Machine-learning estimates, not calculations

At the ML-predicted DFT-HSE06 level, a zirconium atom occupying an aluminum lattice site next to carbon at an interstitial site (Zr_Al–C_i) in α-Al2O3 (space group R-3c) shows a binding energy Eb for (Zr_Al-C_i) (q = +2) formed from Zr_Al (q = +1) + C_i (q = +1) (isolated defects minus complex) of 0 eV.

According to estimated DFT-HSE06, a molybdenum atom occupying a zinc lattice site next to a scandium atom occupying a zinc lattice site (Mo_Zn–Sc_Zn) in wurtzite ZnO (remark: shallow levels aren't counted) has a transition level ε(3+/2+) measured from the VBM of 1.39 eV.

According to ML-DFT-HSE06, an arsenic atom occupying a nitrogen lattice site next to a boron atom occupying an aluminum lattice site (As_N–B_Al) in wurtzite AlN (space group P63mc) (remark: shallow levels aren't counted) has a transition level ε(4+/3+) measured from the VBM of 0.28 eV.

At the surrogate DFT-r2SCAN level, C_i diffusion in β-Si3N4 (net charge 0) shows a migration barrier of 1.11 eV.